Surrogate-model predictions

Ge(100) (Fd-3m) with a ScVO4(101) (I4_1/amd) overlayer / ML-estimated r2SCAN+rVV10 / ideal work of separation: 0.62 J/m²
Ca2Pt3O8(0001) (R-3m) with a NbSe2(0001) (P6_3/mmc) overlayer / ML-estimated r2SCAN+rVV10 (remark: this method failed a lab check: work of separation) / ideal work of separation: 0.63 J/m²
Mo3Te4(10-11) (R-3) with a SrTl(111) (Pm-3m) overlayer / ML-estimated r2SCAN+rVV10 / ideal work of separation: 1.47 J/m²
Ca3BiN(110) (Pm-3m) with a Ni3Se2(01-12) (R32) overlayer / ML-estimated r2SCAN+rVV10 (remark: this method failed a lab check: work of separation) / ideal work of separation: 0.88 J/m²
LaRh(010) (Cmcm) with a ZrGe2(021) (Cmcm) overlayer / ML-estimated r2SCAN+rVV10 / ideal work of separation: 2.04 J/m²
GaN(100) (F-43m) with a KErTe2(0001) (R-3m) overlayer / ML-estimated r2SCAN+rVV10 / ideal work of separation: 0.92 J/m²
Pm-3m VTc(110) on P63/mmc Co(10-11) / ML-estimated r2SCAN+rVV10 / ideal work of separation: 4.91 J/m²
Pm-3m MgAg(110) on I4/mmm Mn2Au(001) / ML-estimated r2SCAN+rVV10 / ideal work of separation: 2.15 J/m²
ZnS(10-10) (P6_3mc) with a Sr3GaN3(0001) (P6_3/m) overlayer / ML-estimated r2SCAN+rVV10 / ideal work of separation: 0.97 J/m²
Dy(10-10) (P6_3/mmc) with a Cr5B3(101) (I4/mcm) overlayer / ML-estimated r2SCAN+rVV10 / ideal work of separation: 4.17 J/m²
Y(0001) on TiN(001) (rock salt structure) / ML-estimated r2SCAN+rVV10 (remark: this method has passed no lab check, and failed one on pairs that react) / ideal work of separation: 2.22 J/m²
AlP(111)A (F-43m) with a Zn(0001) (P6_3/mmc) overlayer / ML-estimated r2SCAN+rVV10 (remark: this method failed a lab check: work of separation) / ideal work of separation: 1.17 J/m²